Machine-learning estimates, not calculations

{"formula": "cubic YIr₂(100) grown on tetragonal MgSiAs₂(101)", "xc": "surrogate r2SCAN+rVV10", "remark": "this method failed a lab check: work of separation", "ideal work of separation (W_sep) [J/m^2]": 2.52}
{"formula": "Re-terminated ReB₂(0001) (rhenium diboride structure)–Cu(001) interface", "xc": "surrogate r2SCAN+rVV10", "remark": "this method has passed no lab check, and failed one on pairs that react", "separation work [J/m^2]": 4.4}